Predictions of a model fitted to DFT for possibly hypothetical materials:

With ML-r²SCAN with HSE06 band edges, we obtain for a vanadium dopant on a Ga site in Sr₃Ga₃AsSi₂O₁₄ [P321] (remark: further charges may be stable) a (+/0) level relative to the valence band maximum of 3.36 eV. With ML-r²SCAN+rVV10 with HSE06 band edges, we obtain for a N_O center in In₂MoO₄(TeO₃)₂ [P2₁/c] (remark: further charges may be stable) a (+/0) level relative to the valence band maximum of 1.08 eV.